Rough figures, taken from calculations and perturbed at random

| compound | space group | system | method | remark | result |
|---|---|---|---|---|---|
| Ga2O3 | C2/m | scandium hopping via vacancies, β-phase, on Ga's site, paired with a vacancy of Ga, charge -3 | approximate r2SCAN | r2SCAN's barrier changed by -0.47 eV from the smaller supercell to the larger, so it may not be converged in the cell's size | migration barrier (along [0 1 0]) 1.69 eV |
| cubic BN | - | C_N-C_N complex | approximate HSE06 | - | fixed-charge binding energy for C_N(0) + C_N(+1) → C_N–C_N(+1) 0.88 eV |
| diamond-cubic Ge | Fd-3m | nearest-neighbour pair of Li at an interstitial site and In substituting for Ge | approximate HSE06 | - | binding energy when E_F lies at the conduction band's bottom 0.26 eV |
| SnO2 | - | +4 state of interstitial Ge, rutile | approximate HSE06 | - | migration energy (along [0 0 1]) 0.36 eV |